NaSr2V8Ag3O24 (P21/c) was studied in ML-r2SCAN, where its high-frequency dielectric constant ε∞ equals 4.2.
A neutral Al vacancy (V_Al) in La2MgCu4Al3 (P-4m2) (Al-rich limit) was studied in ML-r2SCAN, where its formation enthalpy equals 1.8 eV.
K2NaCaCd2InAs4 (P63/mcm) was studied in ML-DD-RSH-CAM, where its predicted band gap Eg equals 0.9 eV.
Within ML-HSE06, Li6SbH2I (Fm-3m) is found to have a predicted band gap Eg of 2.4 eV.
Zr5Si3 on AlGaN2(10-10) was studied in ML-r2SCAN with HSE06 band edges (remark: this method failed a lab check), where its barrier height ΦBn equals 1.6 eV.
The (02-21) surface of W4Mo3Sn (R-3m) was studied in ML-r2SCAN, where its WF equals 4.2 eV.
monolayer SnS on PtTe2 was studied in ML-r2SCAN+rVV10, where its work of separation without relaxation equals 0.4 J/m2.
La18.2Si15.3Zr2.9O63.6 glass was studied in ML-r2SCAN+rVV10 (remark: a learned potential made the glass), where its Young's modulus (Y) equals 80 GPa.
Within ML-r2SCAN, In2SnO6 (P-3m1) is found to have a predicted band gap Eg of 1.0 eV.
Within ML-r2SCAN with HSE06 band edges, Zr3Ga2 on AlN(0001) (remark: this method failed a lab check) is found to have a barrier height ΦBn of 2.3 eV.
Tb0.9Si0.1O1.55/4H-SiC was studied in ML-r2SCAN with hybrid band edges (remark: a learned potential made the glass; this method failed a lab check; 4f levels left out), where its conduction band discontinuity (Tb0.9Si0.1O1.55 minus 4H-SiC) equals 0.2 eV.
Ca2Hf2Zr3ScC5 (C2/m) was studied in ML-r2SCAN, where its shear modulus G equals 54 GPa.